| Compound | Theory | Remark | Unrelaxed work of separation [J/m²] |
|---|---|---|---|
| film of TlHf on HfO₂ | ML-r2SCAN | a learned potential made the glass | 1.8 |
| film of crystalline NbTiN₂ on SiO₂ | ML-r2SCAN | a learned potential made the glass | 0.8 |
| film of Ni₃Hf on Al₂O₃ | ML-r2SCAN | a learned potential made the glass | 2.1 |
| film of crystalline Hf₃WC₄ on HfO₂ | ML-r2SCAN | a learned potential made the glass | 2.1 |
| film of largely disordered LuNi on ZrO₂ | ML-r2SCAN | a learned potential made the glass | 4.7 |
| Bi3Co on amorphous ZrO2 | ML-r2SCAN | a learned potential made the glass | 0.2 |
| film of crystalline V₃Hf on HfO₂ | ML-r2SCAN | a learned potential made the glass | 4.0 |
| film of crystalline Hf₃TiC₄ on ZrO₂, with 4.5 O/nm² at the interface | ML-r2SCAN | a learned potential made the glass | 4.3 |
| film of Si₃Ni on ZrO₂ | ML-r2SCAN | a learned potential made the glass | 1.9 |
| MnSi3 on amorphous Al2O3 | ML-r2SCAN | a learned potential made the glass | 1.3 |
| film of crystalline MoTa on HfO₂ | ML-r2SCAN | a learned potential made the glass | 2.9 |
| film of largely disordered Tl₃Ti on HfO₂ | ML-r2SCAN | a learned potential made the glass | 1.3 |
| film of crystalline Ti₃TaC₄ on HfO₂ | ML-r2SCAN | a learned potential made the glass | 1.6 |
| film of Ca₃In on Al₂O₃ | ML-r2SCAN | a learned potential made the glass | 2.7 |
| film of crystalline WAlN₂ on ZrO₂, with 7 O/nm² at the interface | ML-r2SCAN | a learned potential made the glass | 4.8 |
| Sb3Al on amorphous SiO2 | ML-r2SCAN | a learned potential made the glass | 0.3 |
| film of crystalline Ti₃Mo on HfO₂ | ML-r2SCAN | a learned potential made the glass | 4.0 |
| W3Tc on amorphous Al2O3 | ML-r2SCAN | a learned potential made the glass | 2.4 |
| Hf3Rh on amorphous ZrO2 | ML-r2SCAN | a learned potential made the glass | 4.2 |
| film of crystalline Au₃NbN₄ on ZrO₂, with 4.5 O/nm² at the interface | ML-r2SCAN | a learned potential made the glass | 3.2 |
| film of PtV on SiO₂ | ML-r2SCAN | a learned potential made the glass | 1.1 |
| film of Ir₃Sc on HfO₂, with 4.5 O/nm² at the interface | ML-r2SCAN | a learned potential made the glass | 3.8 |
| film of largely disordered BaTi on HfO₂ | ML-r2SCAN | a learned potential made the glass | 3.1 |
| film of Ir₃Rh on HfO₂ | ML-r2SCAN | a learned potential made the glass | 1.8 |